Estimates, from a fitted model

Columns: ML-estimated ion-clamped dielectric constant; ML-estimated heat of formation [eV/atom]; ML-estimated average atomic volume [Å³]; ML-estimated highest zone-centre phonon frequency [wavenumbers]
GeC (germanium carbide), 7.3 0.12 11.9 772
Ba2ErF7, 2.3 -4.29 16.1 458
Rb2SiAs2 (#72), 5.6 -0.55 32 472
TaI5 (tantalum pentaiodide), 6.6 -0.47 39 214
NdO2, 4.2 -3.24 13.9 704
Pb3ZnNb2O9, 5.9 -2.10 13.5 798
YbCuO2, 4.3 -2.50 14.7 673
Mg5In4Se3S8, 5.4 -1.19 23 412
Cd2SnS4, 5.9 -0.66 23 347
Ta0.0046Al0.64In0.13P0.2254N, 4.5 -1.17 11.5 978
Fe2V2O7, 6.6 -2.10 11.5 789
Ba0.7Sr0.3F2, 2.1 -4.19 18.6 311
Ni2PbF8, 2.5 -2.08 12.6 567
Y2Te5O13, 4.5 -1.89 14.9 793
Sr3Bi2O6, 4.5 -2.27 17.7 572
Al0.9La0.1As, 9 -0.66 23 398
Al0.68In0.32P (#216), 7.9 -0.62 22 440
Ca3RhN3, 8 -0.81 15.9 773
Al0.64In0.13Ga0.23N0.92O0.08, 4.4 -1.31 11.3 818
NiAl2S4, 6.0 -1.13 18.4 517
PCl5, 3.3 -0.75 28 608
TiAg2Cl6, 4.2 -1.27 24 366
CoBi0.27Sb1.73Te4, 30 -0.17 28 196
MnTlIn2Ag3S6, 6.6 -0.55 23 352